A fitted model's guesses for possibly hypothetical materials (not calculations):

[ML-r2SCAN+U+rVV10] Tc2CuO8 (space group C2/m, no. 12): electron effective mass = 8 electron masses
[ML-DFT-HSE06] Rb2AgLuH6 (space group I4/m): estimated band gap = 3.3 eV
[ML-DFT-r2SCAN] Al5NiY3 (space group P-62m, no. 189): phonon-limited resistivity at 300 K = 32 μΩ cm
[ML-r2SCAN+rVV10] Os3RuGe4 (space group R3, no. 146), temperature: 300: mean lattice thermal conductivity with one isotope of each element at 300 K by the Boltzmann equation in r2SCAN = 8 W/(m K)
[ML-DFT-PBEsol] Cu18Zn2AlYBa2 (space group Pm, no. 6): phonon-limited resistivity at 300 K = 22 μΩ cm
[ML-HSE06+SOC] ZnS0.5625Se0.125Te0.3125/AlP on In0.25Al0.75As(001) (remark: this method failed a lab check): hole barrier from the first layer into the second = 0.2 eV
[ML-DFT-r2SCAN] NaRe2O6 (space group P4/mmm), (102) surface: surface energy = 1.2 J/m²
[ML-DFT-r2SCAN] Pb2CaSrO6 (space group Pmc21, no. 26): electron effective mass = 0.3 electron masses
[ML-r2SCAN+rVV10] single-layer WSSe (Se side down) in contact with Ni (111): unrelaxed work of separation = 1.0 J/m²
[an ML model of a dielectric-dependent hybrid+SOC] KNb0.5Ta0.5O3/BaSnO3 interface, strained to LaGa0.5Sc0.5O3 (001) (remark: this method failed a lab check): hole barrier from the first layer into the second = 0.5 eV
[ML-DFT-r2SCAN] Al3La2Pd (space group P3221, no. 154): plasma frequency = 2.0 eV
[ML-r2SCAN+U] AlCo3Na4O8 (space group P63/mmc, no. 194): bulk modulus = 162 GPa